Compound, Space group, System, Method, Remark, Result
KLaTe2(11-20) [R-3m]/InSb(100) [F-43m] stack, -, -, ML-r2SCAN+rVV10, this method failed a lab check, work of separation per unit area 0.68 J m-2
Cd7AlP16, #143, -, an ML model of an optimally tuned hybrid with spin-orbit coupling, -, estimated energy band gap 1.15 eV
Mo(111) contact to single-layer GaS, -, -, ML-r2SCAN+rVV10, -, unrelaxed work of separation W_sep 2.59 J m-2
Fd-3m YNi2(111) on R-3c Fe2O3(0001), -, -, ML-r2SCAN+rVV10 with HSE06 band edges, this method failed a lab check, n-type SBH 0.96 eV
BaLa2Fe2O7, #139, -, ML-r2SCAN+U, -, estimated energy band gap 2.65 eV
Sr5Ca3Te8, #166, -, ML-r2SCAN+rVV10, -, electron effective mass m* 0.37 m₀
Li3Mn2Sc3O8, R-3m, -, ML-r2SCAN+U, -, modulus of rigidity (G) 71 GPa
β-(InxGa1−x)2O3 (x = 0.125)/β-AlInxGa1−xO3 (x = 0.5) interface on β-Al1.5In0.25Ga0.25O3(010), -, -, an ML model of a dielectric-dependent hybrid+SOC, this method failed a lab check, VBM of β-In0.25Ga1.75O3 relative to β-AlIn0.5Ga0.5O3 0.01 eV
Nb4N5 on ZnS(001), -, -, ML-r2SCAN with HSE06 band edges, this method failed a lab check, n-type SBH 1.26 eV
Ag2BaS2(10-11) [P-3m1] with a Cu(110) [Fm-3m] overlayer, -, -, ML-r2SCAN+rVV10 with HSE06 band edges, this method failed a lab check, n-type SBH 0.22 eV
calcium sulphite, #161, -, ML-r2SCAN+U, -, estimated energy band gap 5.09 eV
Ca5ZnO6, C2/m, "O vacancy, in the growth that favours it most", ML-r2SCAN with HSE06 band edges, further charges may be stable, defect formation energy at mid-gap 1.74 eV
CaAu2Zn, P63/mmc, -, ML-r2SCAN, -, heat of formation -0.61 eV per atom
V6CuTc2, #164, -, ML-r2SCAN, -, estimated energy band gap 0.00 eV
MgTaNbO6, #7, -, ML-r2SCAN+rVV10, -, modulus of rigidity (G) 89 GPa
C2/c Cu6Sn5(100) on I-42d CdSnAs2(110), -, -, ML-r2SCAN+rVV10 with HSE06 band edges, this method failed a lab check, n-type SBH -0.27 eV
LaAgZnAl2, #119, -, ML-PBEsol, -, bulk elastic modulus 82 GPa
Lu(SeO3)F, #11, Hf on the Lu site (Hf_Lu), ML-HSE06, further charges may be stable, transition level ε(−/0) measured from the VBM 3.97 eV
amorphous Si71La29 oxide, -, -, ML-r2SCAN with HSE06's shift, a learned potential made the glass; this method failed a lab check, estimated Tauc gap energy ET 6.54 eV
FTeS2, #1, -, ML-r2SCAN and r2SCAN+rVV10, -, static relative permittivity 14.9
KInH4, Pnma, -, ML-r2SCAN, -, high-frequency dielectric constant ε∞ (r2SCAN) 2.76
"Pm-3m KMgF3(100) on F-43m ZnSe(111)B, fit 2", -, -, ML-r2SCAN+rVV10, this method failed a lab check, work of separation per unit area 0.69 J m-2
Ti3AlC2 on diamond(001), -, -, ML-r2SCAN with HSE06 band edges, this method failed a lab check, n-type SBH 3.98 eV
BaSe3(100) [P-421m] with a Re(0001) [P63/mmc] overlayer, -, -, ML-r2SCAN+rVV10 with HSE06 band edges, this method failed a lab check, n-type SBH 1.26 eV
SrMg14BeO16, #47, -, ML-r2SCAN+U, -, electron effective mass m* 0.39 m₀
Ag3Bi7S12, C2/m, "interstitial H, in the growth that favours it most", ML-r2SCAN+rVV10 with HSE06 band edges, further charges may be stable, defect formation energy at mid-gap 0.81 eV
C15H10O3, #9, -, ML-HSE06, -, estimated energy band gap 3.17 eV
CdHgS2, #26, "(110)-oriented surface, from the bulk band edges", ML-HSE06, -, VBM depth below vacuum 6.31 eV
TmIn3(110) [Pm-3m]/BN(110) [F-43m] stack, -, -, ML-r2SCAN+rVV10, this method failed a lab check, work of separation per unit area 1.10 J m-2
Pn-3m SiC2N4(110) on Fm-3m Na2Se(110), -, -, ML-r2SCAN+rVV10 with HSE06 band edges, -, VBM of SiC2N4 relative to Na2Se -1.23 eV
La2TiV4SiO16, #43, -, ML-r2SCAN+U, -, hole mass 12.6 m₀
BaAgInSe3, #11, -, ML-r2SCAN+rVV10, -, bulk elastic modulus 46.7 GPa